Estimates for ideal, clean interfaces

| Compound | Method | Remark | Work of separation [J/m²] |
|---|---|---|---|
| F-43m ZnSe (110) covered by P42/mnm CrO2 (110) | estimated r2SCAN+rVV10 | this method failed a lab check: work of separation | 0.7 |
| I4/mmm Sr3Ti2O7 (001) covered by I4/mcm Cr5B3 (001) | estimated r2SCAN+rVV10 | this method failed a lab check: work of separation | 1.7 |
| F-43m BAs (111)B covered by R-3m Sb2Te3 (0001) | estimated r2SCAN+rVV10 | - | 0.3 |
| P4/mmm Sr2Nb5O9 (001) covered by Fm-3m Al (110) | estimated r2SCAN+rVV10 | - | 1.5 |
| Cmcm NbB(111) on P63/mmc Dy(10-10) | estimated r2SCAN+rVV10 | - | 3.4 |
| P4/nmm LaOF (100) covered by Pm-3m CsCl (110) | estimated r2SCAN+rVV10 | - | 0.9 |
| Pm-3m LaPd3 (100) covered by R-3m Ti8C5 (01-12) | estimated r2SCAN+rVV10 | - | 4 |
| P63/mmc Pt2Si3 (10-10) covered by Fm-3m Co2MnSn (100) | estimated r2SCAN+rVV10 | - | 3.6 |
| Pd (001) deposited on fluorite-structured ThO2 (110) | estimated r2SCAN+rVV10 | this method failed a lab check: a work of adhesion's change between two substrates | 1.5 |
| La (001) deposited on Zr-ended orthorhombic perovskite-structured SrZrO3 (010) | estimated r2SCAN+rVV10 | this method failed a lab check: a work of adhesion's change between two substrates | 1.7 |
| Fmmm Cs2P3 (001) covered by Im-3m Na (111) | estimated r2SCAN+rVV10 | this method failed a lab check: work of separation | 0.3 |
| P4/nmm LaOF (001) covered by P63mc KSnAs (10-10) | estimated r2SCAN+rVV10 | - | 0.7 |